tetragonal ErBi2O4Cl (P4/mmm, tetragonal), at 300 kelvin
functional: ML-r2SCAN
median free path (heat carriers): 27.1 nm